Estimates, from a fitted model

ML-estimated second-order elastic constant C44 [GPa]:
Ga0.855Fe0.095O 60
Sr0.62Ba0.38F2 27
TiNF 68
N1.5O0.5 4.4
Ag3LiCr2O8 14
Cs0.8Rb0.2 1.4
Fe3Te 23
TaCo2Si 130